# Surrogate-model predictions for real and hypothetical materials (not simulated directly)

At the ML-r2SCAN+rVV10 level, Ru(0001) on HfN(001) (rock salt structure) (remark: this method failed a lab check) shows a work of separation of 3.95 J/m².
At the ML-r2SCAN+rVV10 level, Al(111) on LaAlO3(10−14) (rhombohedral perovskite structure) (remark: this method failed a lab check) shows a work of separation of 1.17 J/m².